ML estimates for known or invented materials

We ran ML-DD-RSH-CAM on N incorporated on the S sublattice (N_S) in P2TeS6 [R3, #146] (remark: further charges may be stable) and found that its acceptor ionization energy (0/1-) is 0.43 eV. We ran ML-HSE06 hybrid DFT on Al incorporated on the Zn sublattice (Al_Zn) in columbite-type ZnV2O6 (remark: further charges may be stable) and found that its acceptor ionization energy (0/1-) is 3.32 eV. When Pt incorporated on the Al sublattice (Pt_Al) in Al4C3 [R-3m, #166] is calculated with ML-HSE06 hybrid DFT (remark: further charges may be stable), the acceptor ionization energy (0/1-) is 1.05 eV. We ran ML-r2SCAN with HSE06 band edges on antisite K on the Ca sublattice (K_Ca) in K2Ca6Si4Se15 [P2/c, #13] (remark: further charges may be stable) and found that its acceptor ionization energy (0/1-) is 0.67 eV. When Ni on Sc's site in ScAlO3 [Pnma] is calculated with ML-r2SCAN with HSE06 band edges (remark: further charges may be stable), the acceptor ionization energy (0/1-) is 1.53 eV. We ran ML-DD-RSH-CAM on an O vacancy (V_O) in BiSb7(PO4)8 [Cm, #8] (remark: further charges may be stable) and found that its acceptor ionization energy (0/1-) is 4.87 eV. We ran ML-HSE06 hybrid DFT on Ge incorporated on the As sublattice (Ge_As) in Ba3AsN [P63/mmc, #194] (remark: further charges may be stable) and found that its acceptor ionization energy (0/1-) is 0.65 eV. When Co incorporated on the Zr sublattice (Co_Zr) in LiZr12ScPdO26 [P21/m, #11] is calculated with ML-r2SCAN with HSE06 band edges (remark: further charges may be stable), the acceptor ionization energy (0/1-) is 0.86 eV. When W incorporated on the Al sublattice (W_Al) in Al72O71N24Se [Cm, #8] is calculated with ML-r2SCAN with HSE06 band edges (remark: further charges may be stable), the acceptor ionization energy (0/1-) is 4.10 eV. When Mg incorporated on the Ga sublattice (Mg_Ga) in ordered Ga0.5Al0.5N [P3m1, #156] is calculated with ML-HSE06 hybrid DFT (remark: further charges may be stable), the acceptor ionization energy (0/1-) is 0.47 eV. When Al on Si's site in Cu2ZnSiTe2S2 [C2] is calculated with ML-HSE06 hybrid DFT (remark: further charges may be stable), the acceptor ionization energy (0/1-) is 0.06 eV. We ran ML-HSE06 hybrid DFT on N on O's site in Ba2SiO4 [Pnma] (remark: further charges may be stable) and found that its acceptor ionization energy (0/1-) is 2.72 eV. We ran ML-r2SCAN with HSE06 band edges on S incorporated on the F sublattice (S_F) in (NF3)(CF4) [Pc, #7] (remark: further charges may be stable) and found that its acceptor ionization energy (0/1-) is 5.81 eV. When Mg incorporated on the Al sublattice (Mg_Al) in andalusite (Al2SiO5) is calculated with ML-HSE06 hybrid DFT (remark: further charges may be stable), the acceptor ionization energy (0/1-) is 1.14 eV. When Nb incorporated on the Zr sublattice (Nb_Zr) in ZrO2 [Pbca, #61] is calculated with ML-r2SCAN with HSE06 band edges (remark: further charges may be stable), the acceptor ionization energy (0/1-) is 4.37 eV. When Mg incorporated on the F sublattice (Mg_F) in ZnGeF4 [R-3m, #166] is calculated with ML-r2SCAN with HSE06 band edges (remark: further charges may be stable), the acceptor ionization energy (0/1-) is 3.24 eV. When As incorporated on the Si sublattice (As_Si) in SrY2Si3O10 [P-1, #2] is calculated with ML-r2SCAN with HSE06 band edges (remark: further charges may be stable), the acceptor ionization energy (0/1-) is 3.79 eV. We ran ML-r2SCAN+rVV10 with HSE06 band edges on a Ba vacancy (V_Ba) in BaNpCuS3 [Cmcm, #63] (remark: further charges may be stable) and found that its acceptor ionization energy (0/1-) is 0.08 eV. We ran ML-r2SCAN+rVV10 with HSE06 band edges on antisite Se on the In sublattice (Se_In) in NaInSe2 [I-42d, #122] (remark: further charges may be stable) and found that its acceptor ionization energy (0/1-) is 1.24 eV. We ran ML-r2SCAN+rVV10 with HSE06 band edges on Li on Sr's site in Ra2SrLi3As3 [P-6m2] (remark: further charges may be stable) and found that its acceptor ionization energy (0/1-) is 0.05 eV. We ran ML-DD-RSH-CAM on Sc incorporated on the Pb sublattice (Sc_Pb) in Pb3Lu2O6 [R-3c, #167] (remark: further charges may be stable) and found that its acceptor ionization energy (0/1-) is 3.78 eV. When Li incorporated on the Hg sublattice (Li_Hg) in ordered Mg0.25Hg0.75Te [P-43m, #215] is calculated with ML-HSE06 hybrid DFT (remark: further charges may be stable), the acceptor ionization energy (0/1-) is 0.03 eV. We ran ML-r2SCAN with HSE06 band edges on a Na vacancy (V_Na) in Na5Pr4C4O16F [I-4, #82] (remark: further charges may be stable; 4f levels left out) and found that its acceptor ionization energy (0/1-) is 1.43 eV. We ran ML-HSE06 hybrid DFT on Nb incorporated on the Hf sublattice (Nb_Hf) in Hf7TiGa4Ni8Bi4 [I-42d, #122] (remark: further charges may be stable) and found that its acceptor ionization energy (0/1-) is 0.72 eV.